# Values estimated by a neural network for known or invented materials (not simulated directly)

Calculations on trigonal Si2Se3(0001) surface (space group P-3) with ML-DFT (r2SCAN) yield an ionization potential of 6.10 eV.

With ML-DFT (r2SCAN), we obtain for triclinic Gd3RhO6(1-10) surface (space group P-1) an ionization potential of 4.41 eV.

Calculations on the (100) surface of Hg2CdSe2S (space group Cmc21) with ML-r²SCAN+rVV10 yield an ionization potential of 5.71 eV.

With ML-r²SCAN+rVV10, we obtain for monoclinic Cd3Ga2Te6(100) surface (space group C2) an ionization potential of 5.39 eV.